Estimates for ideal, clean interfaces

{"compound": "calcium hydride iodide (001)/potassium tantalate (100)", "method": "surrogate r2SCAN+rVV10", "work of separation [J m⁻²]": 0.2}
{"compound": "Cu15Si4 (110)/NdPt2 (110)", "method": "surrogate r2SCAN+rVV10", "work of separation [J m⁻²]": 3.08}
{"compound": "LaCu2 (0001)/gallium (111)", "method": "surrogate r2SCAN+rVV10", "work of separation [J m⁻²]": 2.49}
{"compound": "ferroelectric orthorhombic hafnium oxide (110)/AlGaAs2 (100) [zincblende (110)]", "method": "surrogate r2SCAN+rVV10", "work of separation [J m⁻²]": 1.32}
{"compound": "SrN2O6 (110)/Cu2SiSe3 (010)", "method": "surrogate r2SCAN+rVV10", "work of separation [J m⁻²]": 0.38}
{"compound": "calcium (001)/Zr-terminated strontium zirconate (101) stack", "method": "surrogate r2SCAN+rVV10", "remark": "this method failed a lab check: a work of adhesion's change between two substrates", "work of separation [J m⁻²]": 1.11}
{"compound": "sodium (110)/Sr-terminated strontium zirconate (101) stack", "method": "surrogate r2SCAN+rVV10", "remark": "this method failed a lab check: a work of adhesion's change between two substrates", "work of separation [J m⁻²]": 0.51}
{"compound": "iron (110)/beryllium oxide (11−20) stack", "method": "surrogate r2SCAN+rVV10", "remark": "this method failed a lab check: a work of adhesion's change between two substrates", "work of separation [J m⁻²]": 1.18}
{"compound": "NdZn (100)/rhodium(III) oxide (010)", "method": "surrogate r2SCAN+rVV10", "remark": "this method failed a lab check: work of separation", "work of separation [J m⁻²]": 4.39}
{"compound": "gallium (010)/Pd-terminated PdCoO2 (0001) stack", "method": "surrogate r2SCAN+rVV10", "remark": "this method has passed no lab check, and failed one on pairs that react", "work of separation [J m⁻²]": 4.11}
{"compound": "Hf5Si3 (10-10)/yttrium oxide (110)", "method": "surrogate r2SCAN+rVV10", "remark": "this method failed a lab check: work of separation", "work of separation [J m⁻²]": 2.1}
{"compound": "gold (110)/dimolybdenum carbide (010)", "method": "surrogate r2SCAN+rVV10", "work of separation [J m⁻²]": 3.19}
{"compound": "molybdenum monocarbide (11-20)/rhodium silicide (111)", "method": "surrogate r2SCAN+rVV10", "work of separation [J m⁻²]": 4.16}
{"compound": "RuAl(110) on PtSi(011) (MnP structure)", "method": "surrogate r2SCAN+rVV10", "remark": "this method has passed no lab check, and failed one on pairs that react", "work of separation [J m⁻²]": 3.14}
{"compound": "ThRh3 (111)/tin (101)", "method": "surrogate r2SCAN+rVV10", "work of separation [J m⁻²]": 3.13}
{"compound": "LaMg (110)/FeNi (101)", "method": "surrogate r2SCAN+rVV10", "work of separation [J m⁻²]": 2.84}
{"compound": "tantalum arsenide (103)/silicon (110)", "method": "surrogate r2SCAN+rVV10", "remark": "this method failed a lab check: work of separation", "work of separation [J m⁻²]": 1.77}
{"compound": "Ir(111) on LiYF4(112) (scheelite structure)", "method": "surrogate r2SCAN+rVV10", "remark": "this method failed a lab check: a work of adhesion's change between two substrates", "work of separation [J m⁻²]": 0.54}
{"compound": "potassium (110)/Zr-terminated zirconium diboride (0001) stack", "method": "surrogate r2SCAN+rVV10", "remark": "this method has passed no lab check, and failed one on pairs that react", "work of separation [J m⁻²]": 1.3}
{"compound": "manganese(II) fluoride (100)/lead zirconate (100)", "method": "surrogate r2SCAN+rVV10", "work of separation [J m⁻²]": 0.62}
{"compound": "neodymium monotelluride (100)/lead telluride (100)", "method": "surrogate r2SCAN+rVV10", "remark": "this method failed a lab check: work of separation", "work of separation [J m⁻²]": 0.89}
{"compound": "scandium antimonide (100)/titanium trialuminide (112)", "method": "surrogate r2SCAN+rVV10", "work of separation [J m⁻²]": 1.6}
{"compound": "titanium diboride (0001)/dihafnium silicide (101)", "method": "surrogate r2SCAN+rVV10", "work of separation [J m⁻²]": 4.72}
{"compound": "tantalum tetratelluride (110)/cadmium telluride (110)", "method": "surrogate r2SCAN+rVV10", "remark": "this method failed a lab check: work of separation", "work of separation [J m⁻²]": 0.23}